Machine-learning estimates, not calculations

ML-predicted HSE06 predicts that the F interstitial immediately neighbouring K substituting for Si in 4H-SiC has a binding energy (positive if they attract) (K_Si(-2) + F_i(-1) → K_Si–F_i(-3)) of 0.42 eV.
estimated HSE06 predicts that Li at an interstitial site with the Na interstitial as its nearest neighbour in wurtzite AlN (space group P63mc) (remark: shallow levels aren't counted) has an energy of the +2/0 transition above the valence band top of 4.67 eV.
surrogate HSE06 predicts that a nearest-neighbor pair of tantalum substituting for indium and carbon on the oxygen site in c-In2O3 has a complex binding energy for total charge +2 of 0.24 eV.
ML-estimated HSE06 predicts that Be on the Ga sublattice and one Ga atom in place of a host N atom on neighbouring sites in wurtzite GaN (space group P63mc) has a binding energy (positive if they attract) (Fermi level at mid-gap) of 2.22 eV.